Q: What does ML-r2SCAN give for the InAlP2(001)–CoSi2 interface?
A: The areal energy density of the interface is 1.44 J/m^2.

Q: What does ML-r2SCAN give for the In2AsP(001)–Re interface?
A: The areal energy density of the interface is 1.12 J/m^2.

Task: estimate the ML-r2SCAN result for the In2AsP(110)–WNi4 interface.
Answer: areal energy density of the interface 0.56 J/m^2

Task: estimate the ML-r2SCAN result for the AlP(001)–TaPt3 interface.
Answer: areal energy density of the interface 0.83 J/m^2

Task: estimate the ML-r2SCAN result for the BeTe(001)–YGe interface.
Answer: areal energy density of the interface -0.31 J/m^2

Task: estimate the ML-r2SCAN result for ZrRu on O-terminated diamond(111).
Answer: areal energy density of the interface -5.69 J/m^2

Task: estimate the ML-r2SCAN result for Zr2Si on CdZnTe2(001).
Answer: areal energy density of the interface 0.36 J/m^2

Task: estimate the ML-r2SCAN result for the Ga2AsP(001)–ScP interface.
Answer: areal energy density of the interface 0.88 J/m^2

Q: What does ML-r2SCAN give for the GaN(10-10)–HfGe interface?
A: The areal energy density of the interface is 0.59 J/m^2.

Task: estimate the ML-r2SCAN result for PtSn2 on Si(110).
Answer: areal energy density of the interface 0.62 J/m^2

Task: estimate the ML-r2SCAN result for the 3C-SiC(110)–NiB interface.
Answer: areal energy density of the interface 1.79 J/m^2

Task: estimate the ML-r2SCAN result for the InAs(110)–ZrRu interface.
Answer: areal energy density of the interface 0.47 J/m^2

Task: estimate the ML-r2SCAN result for the diamond(111)–Hf2Ga interface.
Answer: areal energy density of the interface 2.46 J/m^2

Q: What does ML-r2SCAN give for the Si(001)–TaNi2 interface?
A: The areal energy density of the interface is 0.11 J/m^2.

Q: What does ML-r2SCAN give for TiCu2Al on CdSe(0001)?
A: The areal energy density of the interface is 0.33 J/m^2.

Q: What does ML-r2SCAN give for the ZnO(10-10)–Zr2Rh interface?
A: The areal energy density of the interface is -4.07 J/m^2.